trigonal Ba$_2$Ca$_4$Zn$_6$Te$_9$O$_3$ [P$\bar{3}$] | ML-r2SCAN+rVV10 and r2SCAN | stabilisation energy of the hole polaron: 39 meV
monoclinic Sr$_3$OI$_3$Br [P2$_1$/m] | ML-r2SCAN+rVV10 and r2SCAN | stabilisation energy of the hole polaron: 118 meV
rhombohedral MnInSbTe [R3m] | ML-r2SCAN+rVV10 and r2SCAN | stabilisation energy of the hole polaron: 7.1 meV
triclinic Y$_2$SnS$_3$ [P$\bar{1}$] | ML-r2SCAN+rVV10 and r2SCAN | stabilisation energy of the hole polaron: 30 meV
cubic RuOS [P2$_1$3] | ML-r²SCAN | stabilisation energy of the hole polaron: 17.6 meV
TbDy3S6 [P-1] | ML-r²SCAN | stabilisation energy of the hole polaron: 66 meV
rhombohedral Na$_4$RaSb$_2$ [R$\bar{3}$m] | ML-r²SCAN | stabilisation energy of the hole polaron: 28 meV
tetragonal HfSiSe$_4$ [I4$_1$/a] | ML-r²SCAN | stabilisation energy of the hole polaron: 23.9 meV
InAl2Sb3 [Cc] | ML-r2SCAN+rVV10 and r2SCAN | stabilisation energy of the hole polaron: 4.3 meV
triclinic Cu$_2$MgSnSeS$_3$ [P1] | ML-r²SCAN | stabilisation energy of the hole polaron: 16.7 meV
cubic ordered Hg$_{0.25}$Zn$_{0.75}$S [P$\bar{4}$3m] | ML-r²SCAN | stabilisation energy of the hole polaron: 44 meV
BaYLiS3 [P21/m] | ML-r2SCAN+rVV10 and r2SCAN | stabilisation energy of the hole polaron: 102 meV
TlCuPaS3 [Cmcm] | ML-r2SCAN+rVV10 and r2SCAN | stabilisation energy of the hole polaron: 125 meV
tetragonal NaAuF$_4$ [I4/mcm] | ML-r²SCAN | stabilisation energy of the hole polaron: 260 meV
cubic ordered Hg$_{0.25}$Zn$_{0.75}$O [P$\bar{4}$3m] | ML-r²SCAN | stabilisation energy of the hole polaron: 84 meV
orthorhombic KMoSbO$_6$ [Ima2] | ML-r²SCAN | stabilisation energy of the hole polaron: 322 meV